{"compound": "rhombohedral Sr2Ti2CuSi2", "space_group": "R-3m", "method": "ML-r²SCAN", "lowest plasmon [eV]": 12.6}
{"compound": "monoclinic Y3Rh4Cu7", "space_group": "C2/m", "method": "ML-r²SCAN", "lowest plasmon [eV]": 10.8}
{"compound": "HfTi2Zn2Ni", "space_group": "P4/mmm", "method": "ML-r²SCAN", "lowest plasmon [eV]": 15.6}
{"compound": "monoclinic La6YMg2", "space_group": "C2/m", "method": "ML-r²SCAN", "lowest plasmon [eV]": 10.4}